Formula & Space group & Case & Theory & Remark & Result \\
\hline
double-layer CrTe₃ & - & - & ML-r²SCAN+rVV10 & this method failed a lab check & work of separation 0.417 J/m² \\
NaTa0.25Sb0.75O3/K0.5Na0.5SbO3 on NaSbO3(001) & - & - & an ML model of a dielectric-dependent hybrid + SOC & this method failed a lab check & electron barrier from the first layer into the second -1.88 eV \\
Zr₂Si contact on SiGe(001) & - & - & ML-r²SCAN with HSE06 band edges & this method failed a lab check & electron barrier 0.52 eV \\
amorphous Te12Ga13Se59S16 & - & - & ML-r²SCAN+D3 & a learned potential made the glass & predicted gap without tail states 1.22 eV \\
AlBa in contact with SiO₂ & - & - & ML-r²SCAN & a learned potential made the glass; this method failed a lab check & effective work function 2.79 eV \\
Hf-Rh-Al compound Hf₂Rh₃Al & P3̄m1 & - & ML-r²SCAN & - & plasma frequency 3.74 eV \\
Pt-Al-Sn compound Pt₆AlSn & C2/m & - & ML-r²SCAN & - & formation energy -0.51 eV/atom \\
Sr2BiScO6 & P21/c & neutral O vacancy, O-rich & ML-r²SCAN & - & formation energy 2.67 eV \\
Br₁₃CeLi₂Pu₂Sn & R32 & - & ML-HSE06 & - & predicted band gap 3.21 eV \\
Al₂CTi₂ & R3̄m & (0001)-oriented surface & ML-vdW-DF-cx & - & work function 4.40 eV \\
AlAs/In₀.₇₅Al₀.₂₅Sb₀.₈₇₅P₀.₁₂₅ heterostructure, coherently strained to (001)-oriented GaAs & - & - & ML-HSE06 + SOC & this method failed a lab check & electron barrier from the first layer into the second -0.19 eV \\
As₂Ba₄O & Cmce & (100)-oriented surface & ML-r²SCAN & - & surface energy 0.48 J/m2 \\